Estimates, from a fitted model

For each compound: ML-estimated Debye temperature [K]; ML-estimated bulk modulus [gigapascals]
Ir₃Ga₃TbLa is 220, 140
Na₀.₈₈Nb₃O₀.₇₄N₃.₂₆ is 470, 220
Sn₄Pr₃Tb₄ is 230, 58
KCs4Fe2AgF12 is 230, 38
FeGd₃ is 180, 42
Nb₄SiFe is 440, 210
SrCa2As2 is 270, 38
LuN₃O₉ is 240, 21
Al₃LuTe is 280, 66
tetragonal Ti₂TbB₂C (I4/mmm) is 580, 150
OsMg₂ is 310, 100
Ni₂ZnHf is 290, 150
SnNi₃N is 290, 170
Zn1.8Ta0.2 is 320, 100
SnZrS is 360, 110
Eu₀.₄₂Ni₄Sb₁₀.₆Sn₁.₄ is 250, 80
Ni₂Mg₃Dy is 310, 66
Re₃K₅N₈ is 260, 44
La5AuPb3 is 150, 51
Sn₂Ru₂LaB is 300, 130
PdEuSi is 230, 78
Pt₃Bi₄Nd₃ is 180, 100
ErOP is 360, 120
Ga₃NaSe₅ is 200, 29
copper strontium tin selenide (SrCu₂SnSe₄) is 220, 43
tetragonal SrGe₃Au (I4mm) is 260, 76
GaAs₂ is 280, 53
PbGa2Si2O8 (C2/c) is 370, 74
Ba₂As₆Pt₅ is 210, 90
Os3Pd7 is 360, 250
Co19Cr19In9Fe19Ni34 is 360, 160
tetragonal Ga₄Mo₂Hf (I4/mmm) is 370, 160